Values estimated by a neural network for materials that may not exist:

[ML-DFT (r2SCAN)] ordered Sn0.25Ge0.25Si0.5 [I-42d], at T = 300 K: lattice thermal diffusivity = 39.2 mm²/s
[ML-DFT (r2SCAN)] Al3Cr4TiO12 [R-3], at 300 K: lattice thermal diffusivity = 7.8 mm²/s
[ML-DFT (r2SCAN)] ordered In0.125Al0.875N [Cm], at T = 300 K: lattice thermal diffusivity = 37.6 mm²/s
[ML-DFT (r2SCAN)] Lu2Mg4MnSb2O14 [P21], at T = 300 K: lattice thermal diffusivity = 1.85 mm²/s
[ML-DFT (r2SCAN)] La2PoO6 [P21/c], at T = 300 K: lattice thermal diffusivity = 1.21 mm²/s
[ML-DFT (r2SCAN)] beryllium indium nitride Be3InN3 [P21/c], at T = 300 K: lattice thermal diffusivity = 2.59 mm²/s
[ML-DFT (r2SCAN)] Lu4Sn2S5O5 [I4/mmm], at T = 300 K: lattice thermal diffusivity = 1.14 mm²/s
[ML-DFT (r2SCAN)] CaGe2Ga2O8 [P-1], at 300 K: lattice thermal diffusivity = 1.07 mm²/s
[ML-r2SCAN+rVV10] barium calcium magnesium phosphide BaCaMgP2 [Cmc21], at T = 300 K: lattice thermal diffusivity = 2.11 mm²/s
[ML-r2SCAN+rVV10] silver magnesium tin telluride Ag2MgSnTe4 [I-4], at T = 300 K: lattice thermal diffusivity = 0.87 mm²/s
[ML-DFT (r2SCAN)] thallium gadolinium palladium oxide TlGdPdO3 [F222], at T = 300 K: lattice thermal diffusivity = 0.79 mm²/s
[ML-r2SCAN+rVV10] Mg2BeGeSe4 [P1], at T = 300 K: lattice thermal diffusivity = 2.44 mm²/s